Every entry in this file is a machine-learned estimate of what the listed functional would return, not a calculated or measured result. Some random noise has been added.

In the ML-DFT (r2SCAN) description of Li at an interstitial site where ScNiSi meets Si (111) (remark: an idealized interface), the interfacial dopant segregation energy is 0.3 eV.
System: an interface between Ta0.9Nb0.1O2.5 and Si (100) containing N occupying one Si site (remark: an idealized interface; a learned potential made the glass); functional: ML-DFT (r2SCAN); minimum segregation energy (interface minus semiconductor interior, at the most favourable site): about -3.2 eV.
With the ML-DFT (r2SCAN) functional, the interface segregation energy for K on SiGe (110) with an interstitial Cr atom at the interface (remark: an idealized interface) works out to -1.9 eV.
For the interface segregation energy (referenced to the dopant inside the semiconductor, negative if the best interface site attracts it) for the ZrGe/Si (111) interface with an interstitial Pt atom (remark: an idealized interface), the ML-DFT (r2SCAN) value is about -2.0 eV.
For a system consisting of Ca on Ce's site next to interstitial H in ceria (CeO2) (Fm-3m), the ML-hybrid DFT (HSE06) binding energy (positive if they attract) (between neutral defects) is 3.8 eV.
ML-hybrid DFT (HSE06) predicts the total binding energy (energy released on assembling the neutral cluster from isolated neutral defects) for the dopant-decorated vacancy Be2SV in diamond-cubic Ge (Fd-3m) to be 3.53 eV.
This section concerns bismuth replacing silicon paired with bismuth replacing silicon (Bi_Si–Bi_Si) in zinc-blende Si0.5Ge0.5 (ordered alloy phase), whose pair binding energy (neutral defects, isolated defects minus complex) in ML-hybrid DFT (HSE06) is about 0.29 eV.
The short answer is that the ML-hybrid DFT (HSE06) E_bind (neutral pair from neutral constituents, positive = bound) for interstitial Mo next to interstitial Sc in diamond cubic Si (Fd-3m) is 0.9 eV.
